Formula, Theory, Volumetric mass density [g/cm³]
amorphous As56Si11Te33, an ML model of a learned potential, 4.77
non-crystalline Ti0.55Mg0.23Sc0.22O1.66, an ML model of a learned potential, 4.09
amorphous Al59Si41 oxide, an ML model of a learned potential, 2.58
non-crystalline Ge9Si8Te83, an ML model of a learned potential, 5.25
non-crystalline Si0.46Al0.31Mg0.23O1.615, an ML model of a learned potential, 2.55
non-crystalline Mg0.68Si0.28Sr0.04O1.28, an ML model of a learned potential, 2.93
non-crystalline As3Se38Si14Te45, an ML model of a learned potential, 4.49
non-crystalline Ta0.65Si0.16Mg0.1Ti0.09O2.225, an ML model of a learned potential, 5.61
non-crystalline Ga5Ge10Sb6Se79, an ML model of a learned potential, 4.31
amorphous Sb93Al7 oxide, an ML model of a learned potential, 4.33
amorphous As78La18Al4 oxynitride with 36% N, an ML model of a learned potential, 4.63
amorphous Sr44Si33Ta23 oxide, an ML model of a learned potential, 4.76